Surrogate-model predictions

Compound & Symmetry & Case & Method & Result \\
\hline
BN & F$\bar{4}$3m, no. 216 & defect pair of a tungsten substitutional on boron and a sulfur substitutional on nitrogen & ML-predicted HSE06 & pairing energy for E$_F$ = E$_v$ + E$_g$/2 (energy released on pairing) -0.76 eV \\
monoclinic ZrO2 & P21/c & Ba on Zr's site next to N on O's site & ML-estimated HSE06 & pairing energy for (Ba$_\text{Zr}$-N$_\text{O}$)[2+] formed from Ba$_\text{Zr}$[0] + N$_\text{O}$[2+] (energy released on pairing) 2.72 eV \\